Within ML-r2SCAN+rVV10, hexagonal La(0001)/AlP(100), fit 2 (remark: this method failed a lab check) is found to have a work of separation of 2.7 J/m². Cr(110)/LaGaO₃(110) was studied in ML-r2SCAN+rVV10 (remark: this method failed a lab check), where its work of separation equals 2.3 J/m². Pd₂Si(101̄0)/Mg(101̄1) was studied in ML-r2SCAN+rVV10 (remark: this method failed a lab check), where its work of separation equals 2.5 J/m². GaSb(111)B/MgPd(110), fit 4 was studied in ML-r2SCAN+rVV10 (remark: this method failed a lab check), where its work of separation equals 1.6 J/m².